* As3Hf2NbSe3 in C2/m, No. 12: ML-DFT (r2SCAN) estimated band gap 0.00 eV
* Ca2O7Ta2 in Imma, No. 74: ML-DFT (r2SCAN) estimated band gap 3.59 eV
* Bi6Cl5Hf6NaS19 in P2_1/m, No. 11: ML-r²SCAN+rVV10 estimated band gap 1.68 eV
* TmZnAsO in P4/nmm: ML-DFT (r2SCAN) (remark: 4f levels left out) estimated band gap 1.48 eV